{"formula": "Ti2Nb2Ir2ZnAl", "sg": "P-4m2", "xc": "ML-r2SCAN", "elastic constant (C13) [GPa]": 174}
{"formula": "Ti7Al3", "sg": "Cmmm", "xc": "ML-r2SCAN", "cohesive energy [eV/atom]": 4.64}
{"formula": "K2Te5Mo4O16Cl4", "sg": "P-1", "xc": "ML-r2SCAN+U", "log moment slope with log volume": 0.07}
{"formula": "BaY2LaTe4", "sg": "P2/m", "xc": "ML-r2SCAN+rVV10", "elastic constant (C33) [GPa]": 74}
{"formula": "Ra3VFe2O9", "sg": "Imm2", "xc": "ML-r2SCAN", "interband ε2 (2 eV)": 2.72}
{"formula": "K2NaGa3F12", "sg": "R-3m", "xc": "ML-r2SCAN shifted to the HSE06 gap", "onset of direct absorption at 10 per μm [eV]": 8.89}
{"formula": "CoSn3F3", "sg": "Pm-3m", "xc": "ML-r2SCAN+rVV10", "widest phonon gap [cm-1]": 9}
{"formula": "MnRh2Zn", "sg": "P4/mmm", "xc": "ML-r2SCAN", "lowest plasma frequency [eV]": 3.69}
{"formula": "Mn5Cu3As3P2", "sg": "P-3", "xc": "ML-r2SCAN", "magnetisation [T]": 0.006}
{"formula": "Ni2Zn5Cu", "sg": "I4/mmm", "xc": "ML-r2SCAN", "predicted band gap with spin-orbit coupling [eV]": 0.00}
{"formula": "Fe2Bi3Cl4O3F5", "sg": "R3m", "xc": "ML-r2SCAN", "density [g/cm³]": 5.89}
{"formula": "LaPd4Sb2", "sg": "P42/mnm", "xc": "ML-r2SCAN", "interband ε2 (0.75 eV)": 41.4}